Estimates for ideal, clean interfaces

crystal  method  remark  work of separation [J/m²]
In$_2$O$_3$(100) on top of NaI(100)  surrogate r²SCAN+rVV10  -  0.97
Th(100) on top of V$_3$S(101)  surrogate r²SCAN+rVV10  -  2.97
Li$_2$O(111) on top of Bi$_2$TeO$_5$(100)  surrogate r²SCAN+rVV10  -  0.45
WSi$_2$(001) on top of ScAlN$_2$(010) [wurtzite (10-10)]  surrogate r²SCAN+rVV10  this method failed a lab check: work of separation  2.62
FeAl$_3$Si$_2$(001) on top of TaN(10$\bar{1}$0) [P$\bar{6}$m2]  surrogate r²SCAN+rVV10  -  2.87
GaGeTe(0001) on top of BaZnOS(011)  surrogate r²SCAN+rVV10  -  0.36
VRh$_3$(100) on top of BaF$_2$(111)  surrogate r²SCAN+rVV10  this method failed a lab check: work of separation  0.98
W$_2$B(001) on top of YSe(100)  surrogate r²SCAN+rVV10  -  2.35
BaAgP(0001) on top of MgH$_2$(100)  surrogate r²SCAN+rVV10  -  0.48
WC(10$\bar{1}$1) on top of V$_2$AlC(0001)  surrogate r²SCAN+rVV10  -  5.15
BAs(110) on top of RuSi(110)  surrogate r²SCAN+rVV10  -  2.52
BaS(100) on top of LaOF(001)  surrogate r²SCAN+rVV10  -  0.69
I4/mcm TiSb2(110) on P63/mmc Cr2AlC(0001)  surrogate r²SCAN+rVV10  -  3.67
Ta$_2$AlC(0001) on top of Ti$_3$Al(10$\bar{1}$0)  surrogate r²SCAN+rVV10  -  4.74
InTe(111) on top of Bi$_2$SiO$_5$(100)  surrogate r²SCAN+rVV10  this method failed a lab check: work of separation  0.86
P42/mnm MoO2(001) on Fm-3m BaO(100)  surrogate r²SCAN+rVV10  this method failed a lab check: work of separation  1.16
δ-NbN(100) on top of ZrS$_2$(0001)  surrogate r²SCAN+rVV10  this method failed a lab check: work of separation  1.29
NiAl(110) on top of Ge(111)  surrogate r²SCAN+rVV10  this method failed a lab check: work of separation  2
WB$_2$(0001) on top of NbGa$_3$(001)  surrogate r²SCAN+rVV10  -  4.87
NbIr(101) on top of Ge$_2$Sb$_2$Te$_5$(0001)  surrogate r²SCAN+rVV10  this method failed a lab check: work of separation  1.56
InN(10$\bar{1}$0) on top of Ca$_3$WO$_6$(001)  surrogate r²SCAN+rVV10  -  1.42
Fd-3m YIr2(110) on Pnnm CaCl2(010)  surrogate r²SCAN+rVV10  this method failed a lab check: work of separation  0.99
LaRh$_2$(100) on top of MgAs$_4$(100)  surrogate r²SCAN+rVV10  this method failed a lab check: work of separation  2.56
ErMg(111) on top of CuAu(110)  surrogate r²SCAN+rVV10  -  3.09